Estimates for ideal, clean interfaces

surrogate r2SCAN+rVV10 run on anti-ThCr2Si2-type La₂BiO₂(101)/cubic RuAl(110) junction finished: separation work = 1.98 J/m²
surrogate r2SCAN+rVV10 run on cubic Ta₃Al₂C(100)/pyrochlore Bi₂Ir₂O₇(100) junction finished: separation work = 4.94 J/m²
surrogate r2SCAN+rVV10 run on Pca21 HfO2(100) on P42/nmc ZrO2(001) finished: separation work = 2.82 J/m²
surrogate r2SCAN+rVV10 run on face-centered cubic Rh(100)/orthorhombic GdScO₃(100) junction (remark: this method failed a lab check: work of separation) finished: separation work = 2.17 J/m²
surrogate r2SCAN+rVV10 run on monoclinic Ni₃Sn₄(100)/trigonal HfS₂(0001) junction (remark: this method failed a lab check: work of separation) finished: separation work = 1.2 J/m²
surrogate r2SCAN+rVV10 run on trigonal ZrTe₂(0001)/hexagonal WS₂(0001) junction (remark: this method failed a lab check: work of separation) finished: separation work = 0.26 J/m²
surrogate r2SCAN+rVV10 run on RuAl(110) deposited on rock salt-type CaO(001) (remark: this method failed a lab check: a work of adhesion's change between two substrates) finished: ideal work of separation (W_sep) = 1.06 J/m²
surrogate r2SCAN+rVV10 run on cubic NaCl(110)/orthorhombic Sb₂Se₃(100) junction finished: separation work = 0.26 J/m²
surrogate r2SCAN+rVV10 run on P42/mnm RuO2(110) on Pm-3m FeNi3(100) finished: separation work = 3.08 J/m²
surrogate r2SCAN+rVV10 run on body-centered cubic Nb(100)/orthorhombic LaBO₃(101) junction (remark: this method failed a lab check: work of separation) finished: separation work = 1.33 J/m²
surrogate r2SCAN+rVV10 run on La(111) on Zr-ended SrZrO3(101) (orthorhombic perovskite structure) (remark: this method failed a lab check: a work of adhesion's change between two substrates) finished: ideal work of separation (W_sep) = 1.71 J/m²
surrogate r2SCAN+rVV10 run on Y(0001) deposited on CuAl2-type Ni₂B(112) (remark: this method has passed no lab check, and failed one on pairs that react) finished: ideal work of separation (W_sep) = 4.05 J/m²
surrogate r2SCAN+rVV10 run on rhombohedral Ni₃S₂(101̄1)/orthorhombic Mo₂C(101) junction finished: separation work = 2.63 J/m²
surrogate r2SCAN+rVV10 run on pyrite-type PdAs₂(110)/cubic CdS(110) junction (remark: this method failed a lab check: work of separation) finished: separation work = 1.01 J/m²
surrogate r2SCAN+rVV10 run on calcium ferrite-type SrIn₂O₄(101)/orthorhombic ScAlN₂(010) [wurtzite (10-10)] junction finished: separation work = 1.8 J/m²
surrogate r2SCAN+rVV10 run on hexagonal MgB₂(0001)/rhombohedral Tl₂O(0001) junction (remark: this method failed a lab check: work of separation) finished: separation work = 0.84 J/m²
surrogate r2SCAN+rVV10 run on trigonal BaMg₂P₂(0001)/rhombohedral YI₃(0001) junction finished: separation work = 0.27 J/m²
surrogate r2SCAN+rVV10 run on cubic GaAs(110)/orthorhombic Cs₂Se₃(010) junction finished: separation work = 0.25 J/m²
surrogate r2SCAN+rVV10 run on Pnma TiB(101) on P-3m1 Ti2O(0001) finished: separation work = 5.34 J/m²
surrogate r2SCAN+rVV10 run on Ba(110) on TiO2-ended BaTiO3(001) (cubic perovskite structure) (remark: this method failed a lab check: a work of adhesion's change between two substrates) finished: ideal work of separation (W_sep) = 2.33 J/m²
surrogate r2SCAN+rVV10 run on MgCu2-type HfMo₂(100)/hexagonal LaGa₂(101̄2) junction finished: separation work = 2.99 J/m²
surrogate r2SCAN+rVV10 run on full-Heusler Co₂MnGe(110)/monoclinic NbSe₃(001) junction finished: separation work = 1.63 J/m²
surrogate r2SCAN+rVV10 run on Pm-3m Ti3AlC(100) on P-3m1 Ge2As2Te5(0001) (remark: this method failed a lab check: work of separation) finished: separation work = 1.82 J/m²
surrogate r2SCAN+rVV10 run on rhombohedral Sb₂Te₃(0001)/tetragonal Sr₄P₂O(101) junction finished: separation work = 0.63 J/m²